Estimated by a model fitted to DFT

## trigonal Ho2O2Se(01-11) covered by B1 holmium monosulfide (100)
ML-r2SCAN+rVV10 results
remark: this method failed a lab check: work of separation
ideal work of separation (W_sep): 1.35 J m-2

## cubic zinc sulfide (110) covered by cubic vanadium dihydride (111)
ML-r2SCAN+rVV10 results
remark: this method failed a lab check: work of separation
ideal work of separation (W_sep): 0.69 J m-2

## PuBr3-type dysprosium chloride (001) covered by rhombohedral KSmS2(0001)
ML-r2SCAN+rVV10 results
ideal work of separation (W_sep): 0.3 J m-2

## double perovskite tricalcium tungstate (001) covered by orthorhombic iron monoboride (210)
ML-r2SCAN+rVV10 results
remark: this method failed a lab check: work of separation
ideal work of separation (W_sep): 1.5 J m-2

## cubic lead sulfide (100) covered by CrB-type nickel monoboride (110)
ML-r2SCAN+rVV10 results
remark: this method failed a lab check: work of separation
ideal work of separation (W_sep): 1.43 J m-2

## hexagonal vanadium diboride (10-11) covered by rhombohedral PdCoO2(01-12)
ML-r2SCAN+rVV10 results
ideal work of separation (W_sep): 2.31 J m-2

## orthorhombic lanthanum gallate (110) covered by hexagonal La10Si8O3(10-10)
ML-r2SCAN+rVV10 results
remark: this method failed a lab check: work of separation
ideal work of separation (W_sep): 1.63 J m-2

## cubic calcium oxide (100) covered by tetragonal lead tetrafluoride (001)
ML-r2SCAN+rVV10 results
ideal work of separation (W_sep): 0.92 J m-2

## rhombohedral RbNdSe2(10-14) covered by half-Heusler ZrCoBi(110)
ML-r2SCAN+rVV10 results
ideal work of separation (W_sep): 0.95 J m-2

## tetragonal K2HgO2(110) covered by trigonal magnesium iodide (0001)
ML-r2SCAN+rVV10 results
ideal work of separation (W_sep): 0.21 J m-2

## hexagonal gallium nitride (10-10) covered by rhombohedral nickel(II) sulfide (11-20)
ML-r2SCAN+rVV10 results
remark: this method failed a lab check: work of separation
ideal work of separation (W_sep): 1.03 J m-2

## orthorhombic strontium hafnate (010) covered by cubic strontium sulfide (100)
ML-r2SCAN+rVV10 results
ideal work of separation (W_sep): 1.84 J m-2